Machine-learning estimates for known or invented materials (not first-principles results).

formula  space group  system  functional  remark  result
β-(Al$_x$Ga$_{1-x}$)$_2$O$_3$ (x = 0.625)–β-Ga$_2$O$_3$ heterointerface, strained to β-Ga$_2$O$_3$ (001)  -  -  an ML model of a dielectric-dependent hybrid + SOC  this method failed a lab check  valence band offset E$_v$(β-Al$_{1.25}$Ga$_{0.75}$O$_3$) − E$_v$(β-Ga$_2$O$_3$) -0.18 eV
2L-Zr$_2$AsTe$_2$  -  -  ML-r2SCAN+rVV10  this method failed a lab check  work of adhesion 0.359 J/m^2
VGe  Pnma  (110) surface  ML-r²SCAN  -  E$_{vac}$ − E$_F$ 4.47 eV
In0.5625Ga0.4375As/In0.375Al0.625As0.25Sb0.75 on InAs(001)  -  -  ML-HSE06 + SOC  this method failed a lab check  conduction band offset E$_c$(In$_{0.375}$Al$_{0.625}$As$_{0.25}$Sb$_{0.75}$) − E$_c$(In$_{0.5625}$Ga$_{0.4375}$As) 1.17 eV
Rh3Pt2Al  Cmmm  -  ML-r²SCAN  -  compression modulus 250 GPa
monolayer GaS on TaN(110)  -  -  ML-r2SCAN+rVV10  -  work per unit area to rigidly separate the interface 2.82 J/m^2
RaZrS$_3$  #62  Al on the Ra site ($\mathrm{Al_{Ra}}$)  ML-r2SCAN+rVV10 with HSE06 band edges  further charges may be stable  charge-state transition level (0/+1) referenced to the VBM 1.76 eV
YCdAsSe  C2/m  Cd migration by the interstitial mechanism, charge: 2, path: the easiest  ML-r2SCAN+rVV10 on a learned potential's paths  -  migration barrier 0.48 eV
Pr$_2$OF$_2$  #12  -  ML-r2SCAN+rVV10  4f levels left out  estimated band gap 0.00 eV
Ti$_2$La$_2$O$_7$  #227  La vacancy ($\mathrm{Vac_{La}}$) diffusion, ion charge: 3, path: the easiest  ML-r2SCAN on a learned potential's paths  -  migration barrier 2.42 eV
amorphous indium tin gallium zinc oxide (In$_{0.35}$Sn$_{0.29}$Ga$_{0.23}$Zn$_{0.13}$O$_{1.58}$)  -  -  ML-r2SCAN+rVV10  a learned potential made the glass  density 6.35 g/cm^3
Zn2Nb3Co4CuGe4Sn  I-4m2  -  ML-r²SCAN  -  formation energy from the elements -0.22 eV atom⁻¹
CuBiGa$_2$  #122  -  ML-r²SCAN  -  compression modulus 62 GPa
Mn$_2$InGe$_2$Bi$_3$O$_{13}$  #5  -  ML-HSE  -  optical permittivity ε$_{opt}$ 4.91
In$_{0.5}$Al$_{0.5}$As$_{0.75}$Sb$_{0.25}$–In$_{0.25}$Al$_{0.75}$As$_{0.625}$Sb$_{0.375}$ heterointerface, strained to InP (001)  -  -  ML-HSE06 + SOC  this method failed a lab check  valence band offset E$_v$(In$_{0.5}$Al$_{0.5}$As$_{0.75}$Sb$_{0.25}$) − E$_v$(In$_{0.25}$Al$_{0.75}$As$_{0.625}$Sb$_{0.375}$) 0.01 eV
amorphous yttrium zirconium silicon hafnium oxide (Y$_{0.66}$Zr$_{0.16}$Si$_{0.09}$Hf$_{0.09}$O$_{1.67}$)  -  -  ML-r2SCAN+rVV10  a learned potential made the glass  per-atom formation energy -3.75 eV atom⁻¹